Surrogate-model predictions for known or invented materials (not calculations):

Calculations on a F substitutional on S (F_S) in In2SiAg2GeS8 (space group P1) with ML-r2SCAN+rVV10 with HSE06 band edges (remark: further charges may be stable) yield a trap level Et − Ev (0/1-) of 1.82 eV.
Calculations on the Cd0.125Zn0.875Se/GaP0.375As0.625 heterojunction, (001) orientation, at the in-plane lattice constant of Zn0.875Cd0.125Se with ML-HSE06 + SOC (remark: this method failed a lab check) yield a barrier height for holes going from Zn0.875Cd0.125Se to GaAs0.625P0.375 of -0.79 eV.
With ML-r2SCAN+rVV10, we obtain for I4/mmm Rb2HgO2(101) on R-3m PbCoS2(0001), fit 3 (remark: this method failed a lab check) an ideal work of separation (W_sep) of 0.60 J/m2.
Calculations on Zr17.7La14.8Al9.7O28.9N28.9 glass with ML-r2SCAN+rVV10 (remark: a learned potential made the glass) yield an energy of formation of -2.54 eV/atom.